Estimated by a model fitted to DFT

BeS(110)/OsSi(110) stack by estimated r²SCAN+rVV10 → work of separation 1.56 J/m²
ZrAl3(001)/BaSnO3(100) stack by estimated r²SCAN+rVV10 (remark: this method failed a lab check: work of separation) → work of separation 2.97 J/m²
Ag(110)/Cu2SiS3(010) stack by estimated r²SCAN+rVV10 (remark: this method failed a lab check: work of separation) → work of separation 1.02 J/m²
Ti6Ge5(010)/MgGeP2(110) stack by estimated r²SCAN+rVV10 (remark: this method failed a lab check: work of separation) → work of separation 1.61 J/m²
P6222 NbGe2(0001) on Cmce P(010) by estimated r²SCAN+rVV10 (remark: this method failed a lab check: work of separation) → work of separation 1.06 J/m²
TaSi2(10-10)/Hf3Si2(111) stack by estimated r²SCAN+rVV10 → work of separation 3.71 J/m²
TbHg(111)/6H SiC(0001)A stack by estimated r²SCAN+rVV10 (remark: this method failed a lab check: work of separation) → work of separation 3.62 J/m²
P4/nmm WO3(001) on Fm-3m CaO(100) by estimated r²SCAN+rVV10 → work of separation 0.39 J/m²
Fm-3m YSb(100) on I-43m Pd16S7(110) by estimated r²SCAN+rVV10 → work of separation 2 J/m²
Imma BaAg2(011) on P213 CoSi(110) by estimated r²SCAN+rVV10 → work of separation 1.87 J/m²
Fm-3m AgBr(100) on Cmcm AgCuS(110) by estimated r²SCAN+rVV10 → work of separation 0.59 J/m²
NaTmS2(10-14)/In4Se3(100) stack by estimated r²SCAN+rVV10 → work of separation 0.87 J/m²
Ta2C(01-11)/PtCoO2(0001) stack by estimated r²SCAN+rVV10 → work of separation 6.03 J/m²
Pnma NiSi(111) on P-6m2 TaN(10-10) by estimated r²SCAN+rVV10 → work of separation 2.28 J/m²
SrRuO3(010)/cubic PbTiO3(100) stack by estimated r²SCAN+rVV10 (remark: this method failed a lab check: work of separation) → work of separation 2.9 J/m²
TiW(100) [bcc (100)]/TiSi(210) stack by estimated r²SCAN+rVV10 → work of separation 3.34 J/m²
InF3(0001)/ScAlN2(100) [wurtzite (11-20)] stack by estimated r²SCAN+rVV10 → work of separation 1.42 J/m²
Ta2AlC(0001)/MoB2(10-14) stack by estimated r²SCAN+rVV10 → work of separation 5.11 J/m²
P63/mmc Zn(0001) on I41/amd WB(112) by estimated r²SCAN+rVV10 → work of separation 2.34 J/m²
Pm-3m Cu3Au(100) on P6/mmm NbB2(0001) by estimated r²SCAN+rVV10 → work of separation 4.49 J/m²
Ru2Si(001)/V(100) stack by estimated r²SCAN+rVV10 → work of separation 4.99 J/m²
ThRh3(110)/ferroelectric orthorhombic HfO2(110) stack by estimated r²SCAN+rVV10 (remark: this method failed a lab check: work of separation) → work of separation 2.1 J/m²
Pt3Sn(111) on AlPO4(10−12) (berlinite structure) by estimated r²SCAN+rVV10 (remark: this method failed a lab check: a work of adhesion's change between two substrates) → work of separation 0.68 J/m²
Cr3C2(001)/YB2(10-10) stack by estimated r²SCAN+rVV10 → work of separation 5.64 J/m²